Compound	Symmetry	Case	Method	Remark	Result
CaYAuTe<sub>3</sub>	No. 12	(130) surface plane	ML-r2SCAN+rVV10	-	workfunction 4.44 eV
cubic FeSi(100) with a cubic Au(111) overlayer	-	-	ML-r2SCAN+rVV10 with HSE06 band edges	this method failed a lab check	electron injection barrier 0.77 eV
MgZn<sub>3</sub>	No. 194	interstitial zinc (Zn<sub>i</sub>) diffusion, path: the easiest	ML-r2SCAN on a learned potential's paths	-	diffusion barrier 0.01 eV
Rb<sub>2</sub>TlIrCl<sub>6</sub>	No. 164	-	ML-r2SCAN+rVV10	-	predicted bandgap energy 2.24 eV
Rb<sub>6</sub>SnP<sub>3</sub>S<sub>14</sub>	No. 15	-	ML-r2SCAN+rVV10	-	hole eff. mass 8.6 m0
BaGdAu<sub>4</sub>Bi<sub>2</sub>	No. 166	-	ML-r2SCAN+rVV10	-	predicted bandgap energy 0.00 eV
ZnGeO<sub>3</sub>	No. 161	niobium dopant on a zinc site, growth conditions giving the lowest defect formation energy	ML-r2SCAN with HSE06 band edges	further charges may be stable	formation energy with the Fermi level at midgap -1.47 eV
SrLa(AsO4)2	I-4	neutral O vacancy, O-rich	ML-r²SCAN	-	defect formation energy -0.18 eV
amorphous 89.5TeO<sub>2</sub>–7.2Ta<sub>2</sub>O<sub>5</sub>–3.3La<sub>2</sub>O<sub>3</sub> (mol%)	-	-	ML-r2SCAN with HSE06's shift	a learned potential made the glass; this method failed a lab check	predicted Tauc band gap 3.65 eV
RaZnSiTe4	Ama2	-	ML-r2SCAN+rVV10	-	total (electronic + ionic) dielectric constant 10.0
Ru	No. 194	dilute Cu solute	ML-r²SCAN	-	enthalpy of solution from the pure element 0.90 eV
Mg5Ni2In	Pbam	-	ML-r²SCAN	-	Drude plasma frequency 4.52 eV
GaAs–In<sub>0.25</sub>Al<sub>0.75</sub>As<sub>0.375</sub>P<sub>0.625</sub> heterointerface, pseudomorphic on GaAs(001)	-	-	ML-HSE06 + spin-orbit coupling	this method failed a lab check	conduction band offset (In<sub>0.25</sub>Al<sub>0.75</sub>As<sub>0.375</sub>P<sub>0.625</sub> relative to GaAs) 0.05 eV
Sr<sub>2</sub>GeAs<sub>4</sub>S<sub>10</sub>	No. 45	interstitial hydrogen atom, growth conditions giving the lowest defect formation energy	ML-r2SCAN+rVV10 with HSE06 band edges	further charges may be stable	formation energy with the Fermi level at midgap 1.10 eV
a-Ge<sub>25</sub>Sb<sub>32</sub>In<sub>8</sub>Te<sub>35</sub>	-	-	ML-r2SCAN+rVV10	a learned potential made the glass	modulus of elasticity 31.2 GPa
Ba4Ca16S15O5	Pbcm	-	ML-r²SCAN	-	electron band mass 0.73 m0